ML estimates for possibly hypothetical materials (not first-principles results).

1. Ni₂₄OsPt₂₃ [#8], (311) slab: ML-r2SCAN *CO adsorption energy ΔE from r2SCAN -2.25 eV
2. MgAuGa₅ [#123], (210) slab: ML-r2SCAN E_ads(H) from r2SCAN 0.16 eV
3. MnPt₄ [#10], (101) slab: ML-RPBE adsorption energy of atomic hydrogen at the GGA-RPBE level -0.37 eV
4. Nb₈CoSi₃ [#124], (111) slab: an ML model of the study of adsorption in HSE06 (starting from r2SCAN's structures) F adsorption energy (HSE06) -2.28 eV
5. C₂H₁₀BGa [#19], (102) slab: ML-RPBE adsorption energy of atomic hydrogen at the GGA-RPBE level 0.98 eV
6. TmRuNi [#74], (011) slab: ML-r2SCAN E_ads(C) from r2SCAN 1.14 eV
7. Ag2HgSnTe2Se2 [C2], (100) surface: an ML model of the study of adsorption in HSE06 (starting from r2SCAN+rVV10's structures) O adsorption energy (HSE06) 2.00 eV
8. YSc2TePd5 [Cmcm], (010) surface: an ML model of the study of adsorption in HSE06 (starting from r2SCAN's structures) N adsorption energy (HSE06) 0.85 eV
9. ReAuSi [I4mm], (110) surface: ML-RPBE adsorption energy of atomic nitrogen at the GGA-RPBE level -0.24 eV
10. Rb₂PbZnO₄ [#82], (101) slab: an ML model of the study of adsorption in HSE06+D4 (starting from r2SCAN's structures) adsorption energy of fluorine from HSE06 with the D4 dispersion correction 0.65 eV
11. K3TaSe4 [I-43m], (110) surface: ML-RPBE adsorption energy of atomic hydrogen at the GGA-RPBE level 1.14 eV
12. Hf3C2Sb [P63/mmc], (10-12) surface: ML-RPBE adsorption energy of atomic hydrogen at the GGA-RPBE level -0.85 eV
13. Ce₂Zn₄Te₈Ru₃Rh₂ [#63], (110) slab: ML-RPBE adsorption energy of atomic nitrogen at the GGA-RPBE level 0.22 eV
14. Ga₂Ge₂Pd₁₅ [#220], (100) slab: ML-RPBE adsorption energy of atomic hydrogen at the GGA-RPBE level -0.25 eV
15. ScCrTe₂ [#164], (10-12) slab: an ML model of the study of adsorption in HSE06+D4 (starting from r2SCAN's structures) HSE06-D4 adsorption energy of HCOO -2.73 eV
16. Rh₃SnBi [#62], (210) slab: ML-RPBE adsorption energy of atomic oxygen at the GGA-RPBE level 0.97 eV
17. AgZnAlTe₃ [#6], (10-1) slab: ML-RPBE DFT-RPBE CO adsorption energy -0.36 eV
18. SiFe₃ [#59], (100) slab: ML-BEEF-vdW, on RPBE's structures adsorption energy ΔE_ads of CH₃ calculated with the BEEF-vdW functional 0.54 eV
19. Y₆Pd₅ [#139], (101) slab: an ML model of the study of adsorption in HSE06+D4 (starting from r2SCAN's structures) HSE06-D4 adsorption energy of OH -2.59 eV
20. La₅AlTe₄ [#87], (121) slab: ML-r2SCAN E_ads(N) from r2SCAN -1.65 eV
21. Nb4RuPt3 [Pmmm], (310) surface: ML-r2SCAN E_ads(F) from r2SCAN -2.10 eV
22. ZrPd₅As [#83], (103) slab: ML-RPBE adsorption energy of atomic nitrogen at the GGA-RPBE level 0.43 eV
23. K₄Ti₆Nb₃O₅ [#1], (1-12) slab: ML-r2SCAN E_ads(H) from r2SCAN -0.91 eV
24. Pd5Au2Hg2P [Cmmm], (010) surface: an ML model of the study of adsorption in HSE06+D4 (starting from r2SCAN+rVV10's structures) adsorption energy of sulfur from HSE06 with the D4 dispersion correction -0.06 eV
25. Ca₂Pd₉Hg [#123], (001) slab: ML-RPBE adsorption energy of atomic hydrogen at the GGA-RPBE level -0.46 eV
26. BaIrAs3 [Cmcm], (112) surface: ML-BEEF-vdW, on RPBE's structures adsorption energy ΔE_H calculated with the BEEF-vdW functional -0.23 eV
27. CuGeSi [#107], (001) slab: ML-RPBE adsorption energy of atomic nitrogen at the GGA-RPBE level 0.34 eV
28. Ga2SiO5 [Pnnm], (100) surface: ML-r2SCAN E_ads(H) from r2SCAN -0.19 eV
29. CrSi2-type tantalum digermanide, (0001) slab: ML-r2SCAN E_ads(H) from r2SCAN -0.26 eV
30. Ra₆Mn₅O₁₆ [#64], (001) slab: ML-RPBE DFT-RPBE CO adsorption energy -0.37 eV
31. Ti8Cu3Ag5 [R-3m], (20-25) surface: ML-RPBE DFT-RPBE OH adsorption energy -1.94 eV
32. Nb₂V₃ [#139], (114) slab: an ML model of the study of adsorption in HSE06 (starting from r2SCAN's structures) N adsorption energy (HSE06) -2.95 eV